{"compound": "amorphous Si0.394C0.606:H (6 at.% H, 2.924 g/cc)", "method": "ML-r2SCAN+rVV10", "remark": "a learned potential made the glass", "per-atom formation energy [eV atom⁻¹]": 0.30}
{"compound": "cobalt-yttrium-boron glass (66 at.% Co, 30 at.% Y and 4 at.% B)", "method": "ML-r²SCAN", "remark": "a learned potential made the glass", "per-atom formation energy [eV atom⁻¹]": 0.00}
{"compound": "iron-tungsten-boron-phosphorus glass (61 at.% Fe, 8 at.% W, 19 at.% B and 12 at.% P)", "method": "ML-r²SCAN", "remark": "a learned potential made the glass", "per-atom formation energy [eV atom⁻¹]": -0.03}
{"compound": "amorphous Ge32Te32S36", "method": "ML-r2SCAN+rVV10", "remark": "a learned potential made the glass", "per-atom formation energy [eV atom⁻¹]": -0.12}
{"compound": "amorphous Ta74Nb26 oxide", "method": "ML-r2SCAN+rVV10", "remark": "a learned potential made the glass", "per-atom formation energy [eV atom⁻¹]": -2.98}
{"compound": "amorphous Zr51As35La14 oxide", "method": "ML-r2SCAN+rVV10", "remark": "a learned potential made the glass", "per-atom formation energy [eV atom⁻¹]": -2.98}
{"compound": "amorphous As45Sb12Te43", "method": "ML-r2SCAN+rVV10", "remark": "a learned potential made the glass", "per-atom formation energy [eV atom⁻¹]": 0.10}
{"compound": "amorphous Al-P-Si-Hf-O (cation ratio Al:P:Si:Hf = 69:14:12:5)", "method": "ML-r2SCAN+rVV10", "remark": "a learned potential made the glass", "per-atom formation energy [eV atom⁻¹]": -3.09}
{"compound": "amorphous Bi-In-Ge-O (cation ratio Bi:In:Ge = 55:26:19)", "method": "ML-r2SCAN+rVV10", "remark": "a learned potential made the glass", "per-atom formation energy [eV atom⁻¹]": -1.55}
{"compound": "amorphous germanium-selenium-sulfur (33 at.% Ge, 53 at.% Se and 14 at.% S)", "method": "ML-r2SCAN+rVV10", "remark": "a learned potential made the glass", "per-atom formation energy [eV atom⁻¹]": -0.20}
{"compound": "amorphous gallium-nitrogen-oxygen-hydrogen (62 at.% Ga, 9 at.% N, 10 at.% O and 19 at.% H, 2.040 g/cc)", "method": "ML-r2SCAN+rVV10", "remark": "a learned potential made the glass", "per-atom formation energy [eV atom⁻¹]": -0.31}
{"compound": "amorphous Al57Hf22S21 oxide", "method": "ML-r2SCAN+rVV10", "remark": "a learned potential made the glass", "per-atom formation energy [eV atom⁻¹]": -3.07}
{"compound": "amorphous gallium-silicon-sulfur (55 at.% Ga, 27 at.% Si and 18 at.% S)", "method": "ML-r2SCAN+rVV10", "remark": "a learned potential made the glass", "per-atom formation energy [eV atom⁻¹]": -0.09}
{"compound": "amorphous Fe63B27Co5Zr5", "method": "ML-r²SCAN", "remark": "a learned potential made the glass", "per-atom formation energy [eV atom⁻¹]": -0.04}
{"compound": "amorphous Pb60P27Co13 oxide", "method": "ML-r2SCAN+rVV10", "remark": "a learned potential made the glass", "per-atom formation energy [eV atom⁻¹]": -1.85}
{"compound": "amorphous Zr88Si12 at 3.483 g/cm³", "method": "ML-r2SCAN+rVV10", "remark": "a learned potential made the glass", "per-atom formation energy [eV atom⁻¹]": 0.15}